Output of a DFT surrogate for materials that may not exist

amorphous As29Ge24Se47 by ML-r2SCAN+rVV10 (remark: a learned potential made the glass) -> modulus of elasticity 21 GPa
amorphous hafnium-tantalum-antimony-tellurium (40 at.% Hf, 34 at.% Ta, 5 at.% Sb and 21 at.% Te) by ML-r2SCAN+rVV10 (remark: a learned potential made the glass) -> modulus of elasticity 91 GPa
amorphous Si45Ti29Ge26 oxide by ML-r2SCAN+rVV10 (remark: a learned potential made the glass) -> modulus of elasticity 59 GPa
amorphous iron-zirconium-boron (61 at.% Fe, 16 at.% Zr and 23 at.% B) by ML-r²SCAN (remark: a learned potential made the glass; the modulus is about 15% above a fully relaxed glass's) -> modulus of elasticity 153 GPa
amorphous B35Al31Ca22Na12 oxide by ML-r2SCAN+rVV10 (remark: a learned potential made the glass) -> modulus of elasticity 65 GPa
a-W16.8In13.2O70.1 by ML-r2SCAN+rVV10 (remark: a learned potential made the glass) -> modulus of elasticity 54 GPa
amorphous Y49Si35Fe16 oxynitride with 20% N by ML-r2SCAN+rVV10 (remark: a learned potential made the glass) -> modulus of elasticity 108 GPa
amorphous Co94Nb6 oxide by ML-r2SCAN+rVV10 (remark: a learned potential made the glass) -> modulus of elasticity 109 GPa
amorphous Ge22Sb12As6Se60 by ML-r2SCAN+rVV10 (remark: a learned potential made the glass) -> modulus of elasticity 18 GPa
a-P22.1Zr8.2O65.5N4.2 by ML-r2SCAN+rVV10 (remark: a learned potential made the glass) -> modulus of elasticity 67 GPa
a-La18.8Sr10.8Zr8.4Hf2O59.9 by ML-r2SCAN+rVV10 (remark: a learned potential made the glass) -> modulus of elasticity 79 GPa
amorphous Si54Al24Y22 oxynitride with 43% N by ML-r2SCAN+rVV10 (remark: a learned potential made the glass) -> modulus of elasticity 144 GPa
amorphous zirconium-silicon (24 at.% Zr and 76 at.% Si) by ML-r²SCAN (remark: a learned potential made the glass; the modulus is about 15% above a fully relaxed glass's) -> modulus of elasticity 117 GPa
amorphous magnesium-arsenic-selenium (14 at.% Mg, 11 at.% As and 75 at.% Se) by ML-r2SCAN+rVV10 (remark: a learned potential made the glass) -> modulus of elasticity 18 GPa
amorphous Ni41Nb39Al20 oxynitride with 5% N by ML-r2SCAN+rVV10 (remark: a learned potential made the glass) -> modulus of elasticity 102 GPa
amorphous N40H22B14Nb24 at 2.367 g/cm³ by ML-r2SCAN+rVV10 (remark: a learned potential made the glass) -> modulus of elasticity 185 GPa
amorphous Sn82Ge13B5 oxide by ML-r2SCAN+rVV10 (remark: a learned potential made the glass) -> modulus of elasticity 116 GPa
amorphous Si71S29 oxide by ML-r2SCAN+rVV10 (remark: a learned potential made the glass) -> modulus of elasticity 56 GPa
a-Si16.9B14.8P3.5O64.8 by ML-r2SCAN+rVV10 (remark: a learned potential made the glass) -> modulus of elasticity 44 GPa
amorphous Ge11Te46Sb36Sn7 by ML-r2SCAN+rVV10 (remark: a learned potential made the glass) -> modulus of elasticity 24 GPa
a-Al14.3Hf11.8Si9.6O64.3 by ML-r2SCAN+rVV10 (remark: a learned potential made the glass) -> modulus of elasticity 119 GPa
amorphous Ti65Hf31Al4 oxide by ML-r2SCAN+rVV10 (remark: a learned potential made the glass) -> modulus of elasticity 132 GPa
amorphous B49Ge26Si18P7 oxide by ML-r2SCAN+rVV10 (remark: a learned potential made the glass) -> modulus of elasticity 39 GPa
amorphous aluminum-antimony-tellurium-sulfur (48 at.% Al, 7 at.% Sb, 34 at.% Te and 11 at.% S) by ML-r2SCAN+rVV10 (remark: a learned potential made the glass) -> modulus of elasticity 43 GPa